Estimated by a model fitted to DFT

{"formula": "β-Si3N4", "case": "Mg on Si's site next to interstitial N", "xc": "estimated HSE06", "binding energy (positive if they attract) (Mg_Si(0) + N_i(+1) → Mg_Si–N_i(+1)) [eV]": 2.56}
{"formula": "ZB InP", "case": "Na replacing an In atom beside a Ge_In substitution", "xc": "estimated HSE06", "remark": "shallow levels aren't counted", "ε(0/-1) above the valence band maximum [eV]": 0.18}
{"formula": "GaP", "sg": "F-43m", "case": "Co migration by the interstitial mechanism, zinc-blende, charge +1", "xc": "ML-estimated HSE06", "diffusion barrier [eV]": 0.72}
{"formula": "HfSiO4", "case": "Pd_int, q = +3, zircon-type", "xc": "ML-predicted r2SCAN", "migration barrier [eV]": 0.93}
{"formula": "monoclinic ZrO2", "case": "nearest-neighbour pair of C occupying one O site and the Te_O substitutional defect", "xc": "estimated HSE06", "binding energy (positive if they attract) (C_O(0) + Te_O(0) → C_O–Te_O(0)) [eV]": 1.93}
{"formula": "HfO2", "sg": "Pca21", "case": "nearest-neighbor pair of a F interstitial and La at a Hf site", "xc": "estimated HSE06", "binding energy with pair and constituents neutral [eV]": 1.44}
{"formula": "anatase TiO2", "case": "Be substituting for Ti next to the O_i defect", "xc": "ML-HSE06", "defect-pair binding energy for Be_Ti(0) + O_i(0) → Be_Ti–O_i(0) [eV]": 1.59}
{"formula": "rutile SnO2", "case": "Ba on Sn's site next to Mg on Sn's site", "xc": "ML-HSE06", "remark": "shallow levels aren't counted", "transition level above valence band (-2/-3) [eV]": 2.29}